Note: every value here is a machine-learned estimate of the named method's result; none was calculated or measured. Some random noise has been added.

The estimated HSE06 value of the attachment energy (one extra neutral interstitial joining a neutral cluster, positive if bound) for interstitial Ti held at a vacancy with three Bi on neighbouring lattice sites in germanium is 1.1 eV.
Estimated HSE06 predicts the interstitial-to-cluster binding energy for an interstitial Zn atom held at the dopant-decorated vacancy As3V in Ge (remark: all defects neutral) to be 3.98 eV.
Within the estimated HSE06 approximation, the total binding energy (neutral cluster relative to all its separate neutral parts, positive if bound) for the vacancy-dopant cluster N2Se2V in Si takes the value 10.5 eV.
Estimated HSE06 total association energy (energy released when the vacancy and all dopants come together, all species neutral) for the AlGeV cluster in silicon: about 2.3 eV.
At the estimated HSE06 level, the interstitial trapping energy (energy before capture minus energy after, neutral charge states throughout) for the dopant-decorated vacancy C3V in germanium with the Pd_i defect attached is about 3.26 eV.
Question: For the Co interstitial held at the C2V complex in Si (remark: all defects neutral), what is the incremental interstitial binding energy in estimated HSE06? Answer: about 3.23 eV.
Our estimated HSE06 estimate of the incremental interstitial binding energy for a vacancy whose nearest neighbours include one S in germanium with one Hf atom in an interstitial position attached (remark: all defects neutral) is 3.7 eV.
Note on Ge containing a single Co interstitial and the Mo interstitial as nearest neighbours (remark: all defects neutral): pairwise binding energy with estimated HSE06 is about 1.4 eV.
The predicted pair stabilization energy (energy saved by combining two neutral defects into a neutral complex) for the first-neighbour pair formed by an extra Fe atom between lattice sites and the As-on-Ge substitution in germanium, using estimated HSE06, is about 0.4 eV.
Estimated HSE06 | one Cr atom in an interstitial position trapped by a dopant-vacancy complex of composition P3V in germanium | sequential binding energy (energy with which the preformed neutral cluster holds one further neutral interstitial) | 3.9 eV
[estimated HSE06] The binding energy (energy released when two neutral defects form a neutral pair) for the Re_Ge substitutional defect immediately neighbouring Mo at an interstitial site in Ge is 2.3 eV.
